Calculated results with some random noise added

Within approximate HSE06, the nearest-neighbour pair of the O_N substitutional defect and substitutional Mg on the Si site in β-Si3N4 in P63/m is found to have a binding energy (attraction positive) for Mg_Si(0) + O_N(+1) → Mg_Si–O_N(+1) of 1.22 eV.